These calculated values have been blurred a little, so none is exact

At the approximate HSE06 level, Al on Hf's site next to interstitial Cu in monoclinic HfO2 shows a transition level below conduction band (+1/0) of 2.9 eV.